Approximate values from a learned model for materials that may not exist (not calculations):

Q: What does an ML model of a dielectric-dependent hybrid + SOC give for the AgTaO3/KTaO3 heterojunction on PbTiO3(001) (remark: this method failed a lab check)?
A: The ΔEc (second layer relative to the first layer) is -0.20 eV.

Task: estimate the ML-r2SCAN result for a-SiO2/a-HfO2 (oxide layer: 75% Tc + 25% In) (remark: a learned potential made the glass; this method failed a lab check; the HfO2 is largely crystalline).
Answer: threshold voltage shift -0.183 V

Task: estimate the ML-r2SCAN result for a (010) slab of Lu7V8MoO32 in C2.
Answer: surface energy σ 0.82 J/m2

Q: What does ML-r2SCAN with HSE06's shift give for non-crystalline 87SiO2-8.5La2O3-4.5Al2O3 (mol%) (remark: a learned potential made the glass; this method failed a lab check)?
A: The estimated Tauc-plot optical bandgap is 6.63 eV.

Q: What does ML-r2SCAN+rVV10 with HSE06 band edges give for Fm-3m Ni(111) on P4/nmm LaCuOSe(101), fit 2 (remark: this method failed a lab check)?
A: The electron Schottky barrier is 1.55 eV.

Q: What does ML-r2SCAN give for a (01-13) slab of MgNiSnO4 in P3m1?
A: The ionization energy is 5.19 eV.

Task: estimate the ML-r2SCAN result for Sn/Ge site exchange in Zr5GeSn3 in P63/mcm (charge: 0).
Answer: close anti-site pair energy 0.96 eV

Task: estimate the ML-r2SCAN+rVV10 result for I41/amd TiO2(112) on R-3m LiCoO2(10-14) (remark: this method failed a lab check).
Answer: work of separation (WoS) 1.43 J/m2

Q: What does ML-r2SCAN give for non-crystalline 73.5ZrO2-16.3Nb2O5-4.2La2O3-6HfO2 (mol%) (remark: a learned potential made the glass)?
A: The ε(0) is 23.8.

Task: estimate the ML-r2SCAN+rVV10 result for non-crystalline 93CaO-7B2O3 (mol%) (remark: a learned potential made the glass).
Answer: energy of formation -3.00 eV atom⁻¹

Q: What does ML-r2SCAN give for Ba2TbTaO6 in I4/m?
A: The formation energy per atom is -3.48 eV atom⁻¹.

Task: estimate the ML-r2SCAN+rVV10 result for P-6m2 MoP(0001) on R-3m AgScO2(01-12) (remark: this method failed a lab check).
Answer: work of separation (WoS) 2.44 J/m2